All values below are estimates from a machine-learned model of what the named method would give, not calculations or measurements. Some random noise has been added.

For a pair made of Al at a substitutional site and Li at a substitutional site in silicon-I, we find the ML-predicted HSE06 binding energy (positive if they attract) (between neutral defects) to be 1.5 eV.
ML-predicted HSE06 predicts the complex binding energy for neutral pair from neutral constituents (positive = bound) for a defect pair of tantalum in an interstitial position and a silver substitutional on silicon in zincblende GeSi (an ordered alloy) to be 1.8 eV.
Estimated E$_{bind}$ (> 0 is attractive) for neutral pair from neutral constituents for Te on Ge's site next to interstitial W in diamond-cubic Ge (Fd-3m) (ML-predicted HSE06): 0.87 eV.
For the association energy (neutral pair from neutral constituents, positive if bound) of the hydrogen-niobium pair (HSi–NbSi) in zinc-blende GeSi (F-43m, cubic, an ordered alloy), ML-predicted HSE06 yields 2.4 eV.
As for a N interstitial defect neighboring a C interstitial defect (N$_{\mathrm{i}}$–C$_{\mathrm{i}}$) in zinc-blende SiGe (an ordered alloy), the binding energy (positive if they attract) (between neutral defects) with ML-predicted HSE06 comes out at about 2.22 eV.
